Approximate values: calculated results with some random noise added.

Note on Ga on Al's site next to Zn on Al's site in alpha-Al2O3 (R-3c): lowest total energy found for defects 3.85 Å apart minus that of the nearest pair in the -1 charge state with approximate r²SCAN is -0.12 eV.
The predicted lowest total energy found for defects 4.87 Å apart minus that of the nearest pair in the -1 charge state for a calcium–fluorine defect pair (Ca_Hf–F_O) in monoclinic hafnium dioxide (P2_1/c), using approximate r²SCAN, is about 0.59 eV.
For a system consisting of an indium–sulfur defect pair (In_Ga–S_N) in wurtzite gallium(III) nitride, the approximate r²SCAN lowest total energy found for defects 3.73 Å apart minus that of the nearest pair in the +1 charge state is -0.25 eV.
The approximate r²SCAN number for the lowest total energy found for defects 4.36 Å apart minus that of the nearest pair in the -2 charge state of C on O's site next to Ti on Hf's site in monoclinic HfO2 (P21/c) is about 0.7 eV.
Evaluating the lowest total energy found for defects 3.23 Å apart minus that of the nearest pair in the +3 charge state for an aluminum–vacancy defect pair (Al_Zn–Va_O) in wurtzite zinc(II) oxide (P6_3mc) with approximate r²SCAN gives -0.36 eV.
The approximate r²SCAN value of the lowest total energy found for defects 4.16 Å apart minus that of the nearest pair in the -2 charge state for Mg on Al's site next to N on O's site in alpha-Al2O3 (R-3c) (remark: Mg_Al–N_O(-2) is lower with its parts further apart) is about -0.28 eV.
According to approximate r²SCAN, the lowest total energy found for defects 4.31 Å apart minus that of the nearest pair in the +1 charge state for a fluorine–hafnium defect pair (F_O–Hf_Zr) in monoclinic zirconium oxide (P2_1/c) equals 0.24 eV.
When a strontium–vacancy defect pair (Sr_La–Va_O) in rhombohedral perovskite lanthanum aluminum oxide is treated with approximate r²SCAN, the lowest total energy found for defects 4.64 Å apart minus that of the nearest pair in the +1 charge state is 0.06 eV.
The short answer is that the approximate r²SCAN lowest total energy found for defects 4.01 Å apart minus that of the nearest pair in the 0 charge state for a bismuth–indium defect pair (Bi_Ge–In_Ge) in alpha-germanium is -0.05 eV.
What does approximate r²SCAN give for the lowest total energy found for defects 4.36 Å apart minus that of the nearest pair in the -2 charge state of a gallium–scandium defect pair (Ga_Si–Sc_Si) in 4H-carborundum (P6_3mc)? about -0.3 eV.
With exchange and correlation described by approximate r²SCAN, the lowest total energy found for defects 4.14 Å apart minus that of the nearest pair in the -4 charge state for a nitrogen–vacancy defect pair (N_O–Va_Al) in rhombohedral perovskite lanthanum aluminum oxide is about -0.56 eV.
With exchange and correlation described by approximate r²SCAN, the lowest total energy found for defects 4.87 Å apart minus that of the nearest pair in the -1 charge state for a calcium–fluorine defect pair (Ca_Hf–F_O) in m-hafnium dioxide is 0.7 eV.
